Note: every value here is a machine-learned estimate of the named method's result; none was calculated or measured. Some random noise has been added.

Result for CuPd(110) on WO3(010) (monoclinic tungsten trioxide structure) with 1.1e15 C atoms per square centimetre between them (remark: this method failed a lab check: a work of adhesion's change between two substrates), ML-estimated r2SCAN+rVV10 level, film-substrate work of separation (including relaxation, with the impurity remaining on the surface where it is more stable): about 0.7 J/m².
For the interface segregation energy (lowest-energy interface site minus semiconductor bulk site) of the C_i defect located at the Si(110)/LaGe boundary (remark: an idealized interface), ML-estimated r2SCAN yields -2.7 eV.
For a system consisting of one Mn atom in an interstitial position in the interfacial region of HfIr3/Si(001) (remark: an idealized interface), the ML-estimated r2SCAN interfacial segregation energy is about -3.3 eV.
When an extra vanadium atom between lattice sites at an interface site in the ErS/Si(111) stack (remark: an idealized interface) is treated with ML-estimated r2SCAN, the segregation energy (final minus initial energy as the dopant leaves the semiconductor interior for the best interface site) is -1.80 eV.
What does ML-estimated r2SCAN+rVV10 give for the relaxed interfacial work of separation of the Rh(111)/fluorite-type ThO2(111) interface after the addition of 5.5 atoms/nm² of H (remark: this method failed a lab check: a work of adhesion's change between two substrates)? 1.3 J/m2.
The entry for a single Sc interstitial at the interface of TaC on SiGe(001) (remark: an idealized interface) records the ML-estimated r2SCAN interfacial dopant segregation energy as -2.6 eV.
The ML-estimated HSE06 result for the neutral complex binding energy of substitutional Fe on the Ge site next to substitutional F on the Ge site in SiGe, ordered as zinc blende (the real alloy is random) is 1.42 eV.
For the Sn-on-Ge substitution as a nearest neighbour of one N atom in an interstitial position in SiGe (F-43m), ML-estimated HSE06 gives the pair dissociation energy (energy needed to split the neutral pair into isolated neutral defects) as 0.3 eV.
This section concerns S substituting for Si at the interface of Si(111) with an overlayer of Ti5Sn3 (relaxed from COD 1541129) (remark: an idealized interface), whose minimum segregation energy (interface minus semiconductor interior, at the most favourable site) in ML-estimated r2SCAN is -2.3 eV.
The impurity-modified work of separation that ML-estimated r2SCAN+rVV10 assigns to the Cu(111)/LiNbO3(11-20) (lithium niobate structure) interface with Cl at 2.4 atoms per nm² (remark: this method failed a lab check: a work of adhesion's change between two substrates) is 0.70 J/m2.
Next is the nearest-neighbour configuration of the Ag interstitial and an empty Hf lattice site in HfSiO4 (I41/amd), where ML-estimated HSE06 puts the pair stabilization energy (energy saved by combining two neutral defects into a neutral complex) at 10.7 eV.
With exchange and correlation described by ML-estimated HSE06, the sequential binding energy (energy with which the preformed neutral cluster holds one further neutral interstitial) for one S atom in an interstitial position bound to the Mg4V complex in Ge (Fd-3m) is 5.7 eV.
For reference, the ML-estimated HSE06 neutral-pair binding energy for Mg substituting for Sn next to the In_Sn substitutional defect in SnO (P4/nmm) is 0.1 eV.
At the ML-estimated HSE06 level, the neutral complex binding energy for substitutional Cd on the Si site and H on the Ge sublattice in adjacent positions in the SiGe, ordered as zinc blende (the real alloy is random) lattice is 1.86 eV.
For a single Hf interstitial added to a vacancy with one Bi on neighbouring lattice sites in Ge (Fd-3m), the ML-estimated HSE06 attachment energy (one extra neutral interstitial joining a neutral cluster, positive if bound) is 2.57 eV.
What does ML-estimated HSE06 give for the binding energy (neutral pair relative to its separate neutral parts, positive if bound) of the nearest-neighbour configuration of substitutional vanadium on the Ge site and an interstitial Ta atom in SiGe (F-43m)? about 1.72 eV.
